Learned estimates of DFT results for materials that may not exist (not calculations)

Compound, Symmetry, Functional, Mean electron effective mass [m_e]
InZnF5, "C2/c, monoclinic", ML-r2SCAN, 0.5
Cd2(CN2)F2, C2/m, ML-r2SCAN, 0.5
ZnSrNa2Sb2, "Pmc21, orthorhombic", ML-r²SCAN+rVV10, 0.19
Tb4Si2O7S3, "I41/amd, tetragonal", ML-r2SCAN, 1.7
C18H20F6N2Si2, "P-1, triclinic", ML-r²SCAN+rVV10, 5
AgSrBaF7, "P21/c, monoclinic", ML-r2SCAN, 25
Al(IO3)2·4H2O, "P21/c, monoclinic", ML-r²SCAN+rVV10, 4
BiLaTeSe2, "I41md, tetragonal", ML-r²SCAN+rVV10, 0.20